Machine-learning estimates, not calculations

HfSiO4 (space group I41/amd), complex of Al on the Si site and a Mn_i interstitial by estimated HSE06 (remark: shallow levels aren't counted) => transition level above valence band (-1/-2) 6.28 eV
monoclinic ZrO2 (space group P21/c), complex of In at a Zr site and Mo replacing a Zr atom by ML-estimated HSE06 => binding energy (positive if they attract) (Fermi level at the conduction band's bottom) -0.12 eV
bulk 2H-WSe2, interstitial Se adjacent to one Nb atom in place of a host W atom by ML-predicted HSE06 (remark: shallow levels aren't counted) => location of ε(0/-1) above the valence band edge 0.24 eV
GeO2, P interstitial [+1], α-quartz by surrogate r2SCAN => migration barrier 1.33 eV
monoclinic Ga2O3, first-neighbour pair formed by Sr occupying one Ga site and an empty O lattice site by estimated HSE06 => neutral-state association energy 2.63 eV
MgO (space group Fm-3m), F on O's site next to Nb on Mg's site by ML-HSE06 (remark: shallow levels aren't counted) => ε(0/-1) referenced to the valence band edge 6.52 eV
cuprite (Cu2O), Li on the Cu sublattice paired with N substituting for O at nearest-neighbour distance by estimated HSE06 => charge-neutral pair binding energy 0.13 eV
4H-SiC, nearest-neighbor pair of a N_i interstitial and aluminum replacing a silicon atom by surrogate HSE06 => binding energy (attraction positive) for Al_Si(-1) + N_i(+1) → Al_Si–N_i(0) 1.03 eV
diamond cubic Si (space group Fd-3m), As on Si's site next to interstitial Cr by ML-estimated HSE06 => Fermi-level-dependent binding energy at mid-gap -0.41 eV
α-quartz SiO2, Re on Si's site next to interstitial K by surrogate HSE06 => binding energy for Re_Si(-1) + K_i(+1) → Re_Si–K_i(0) 1.88 eV
wurtzite AlN, P_N-V_N pair by surrogate HSE06 (remark: shallow levels aren't counted) => transition level above valence band (-1/-2) 5.38 eV
tetragonal SrTiO3, nearest-neighbor pair of substitutional Zr on the Ti sublattice and Fe in place of one Ti atom by ML-predicted HSE06 (remark: shallow levels aren't counted) => thermodynamic +1/-1 level above the valence band 0.87 eV
wurtzite GaN, one P atom in place of a host N atom paired with a single C interstitial at nearest-neighbour distance by ML-estimated HSE06 => neutral complex dissociation energy 0.42 eV
litharge-type SnO, +2 state of S_int by ML-predicted r2SCAN => hopping barrier for long-range diffusion 0.86 eV
β-Si3N4, Lu_Si-V_Si complex by surrogate HSE06 (remark: shallow levels aren't counted) => -1/-2 level, VBM-referenced 2 eV
α-Al2O3, Mg on Al's site next to interstitial Mn by estimated HSE06 => E_B (neutral) 5.41 eV